formula	space group	case	method	remark	result
Ti16B3	C2/c	(111) surface	ML-r2SCAN	-	work function φ 3.5 eV
P6/mmm AlB2(10-12) on P-31m SrSb2O6(10-11)	-	-	ML-r2SCAN+rVV10 with HSE06 band edges	this method failed a lab check	barrier height ΦBn 0.4 eV
amorphous SiO2/HfO2 with an oxide layer of 75% C and 25% Sn	-	-	ML-r2SCAN	a learned potential made the glass; this method failed a lab check; the HfO2 is largely crystalline	threshold voltage shift -0.42 V
Rh2Sn/diamond(110) interface	-	-	ML-r2SCAN with HSE06 band edges	this method failed a lab check	barrier height ΦBn 4.2 eV
non-crystalline Zn12.8In11.3Sn8.3W5.3O62.3	-	-	ML-r2SCAN+rVV10	a learned potential made the glass	elastic modulus (E) 97 GPa
amorphous SiO2/HfO2 with an oxide layer of 75% Gd and 25% W	-	-	ML-r2SCAN	a learned potential made the glass; this method failed a lab check; the HfO2 is largely crystalline	threshold voltage shift -0.31 V
(121)-oriented Y8Ge5S surface	I-4	-	ML-LDA	-	specific surface energy 1.3 J/m²
(11-1)-oriented BiAlS2 surface	C2/c	-	ML-RPBE	-	energy of nitrogen adsorption with the revised Perdew–Burke–Ernzerhof (RPBE) functional 1.4 eV